Predictions of a model fitted to DFT for materials that may not exist (not simulated directly):

| Formula | Symmetry | Functional | Result |
|---|---|---|---|
| tetragonal AlIr2Ta | I-4m2, tetragonal | ML-DFT-r2SCAN | shear modulus G 114 GPa |
| orthorhombic Be3TeSe2 | Imm2, orthorhombic | ML-r²SCAN+rVV10 | me* 0.37 m_e |